Estimated by a model fitted to DFT

4H-SiC, Te on the C site paired with a Cu atom at an interstitial site / ML-estimated HSE06 (remark: shallow levels aren't counted) / +1/0 thermodynamic level below the CBM 0.29 eV